Rough figures, taken from calculations and perturbed at random

Task: estimate the approximate HSE06 result for the Va_Al-Y_Al complex in wurtzite aluminium nitride (remark: Y_Al–v_Al can rearrange into a lower defect; v_Al can rearrange into a lower defect).
Answer: E_bind for neutral pair from neutral constituents (positive means attraction) 0.3 eV

Task: estimate the approximate HSE06 result for the Sn_Si-C_O complex in α-quartz silicon(IV) oxide.
Answer: E(1-/0) - E_VBM 3.93 eV

Task: estimate the approximate HSE06 result for Si on Hf's site next to a vacancy of O in HfO2 (Pca21).
Answer: E_bind for Si_Hf (q = -2) + Va_O (q = 0) ⇌ (Si_Hf–Va_O) (q = -2) (positive means attraction) 1.09 eV

Q: What does approximate HSE06 give for platinum hopping between interstitial positions in monoclinic zirconium(IV) oxide (+2 charge state)?
A: The energy barrier for migration along [1 0 1] is 4.01 eV.

Task: estimate the approximate HSE06 result for the La_Al-Cl_O complex in sapphire (aluminum(III) oxide).
Answer: E(1+/2+) - E_VBM 0.23 eV

Q: What does approximate HSE06 give for the H_i-Al_Zn complex in sphalerite zinc monoselenide?
A: The E_bind for neutral pair from neutral constituents (positive means attraction) is 2.07 eV.

Q: What does approximate HSE06 give for the B_Si-Au_Si complex in c-elemental silicon?
A: The E_bind for E_F at midgap (positive means attraction) is 0.25 eV.

Task: estimate the approximate HSE06 result for the N_i-B_Ga complex in wurtzite gallium mononitride (P63mc, #186).
Answer: E_bind for B_Ga (q = 0) + N_i (q = 0) ⇌ (B_Ga–N_i) (q = 0) (positive means attraction) 1.79 eV

Q: What does approximate HSE06 give for the Sc_Si-C_Si complex in 4H-carborundum (P63mc, #186)?
A: The E_bind for C_Si (q = 0) + Sc_Si (q = 0) ⇌ (C_Si–Sc_Si) (q = 0) (positive means attraction) is 0.96 eV.

Task: estimate the approximate HSE06 result for O migration by the interstitial mechanism in BAs (F-43m) (zinc-blende, charge 0).
Answer: 3D migration energy barrier E_m 2.18 eV

Task: estimate the approximate HSE06 result for silver hopping between interstitial positions in β-gallium sesquioxide (+1 charge state).
Answer: energy barrier for migration along [0 1 0] 0.09 eV

Q: What does approximate HSE06 give for Ga on Zn's site next to interstitial H in wurtzite ZnO (P63mc)?
A: The E_bind for E_F at midgap (positive means attraction) is -0.32 eV.